# Machine-learning estimates for known or invented materials (not calculations)

With ML-r²SCAN, we obtain for amorphous Al2O3 with an AlY metal gate, interfacial oxygen 7 nm⁻² (remark: a learned potential made the glass) a work per unit area to separate the interface without relaxation of 2.64 J/m2.
With ML-r²SCAN, we obtain for amorphous ZrO2 with a crystalline Ta3MoC4 metal gate, interfacial oxygen 4.5 nm⁻² (remark: a learned potential made the glass) a work per unit area to separate the interface without relaxation of 3.52 J/m2.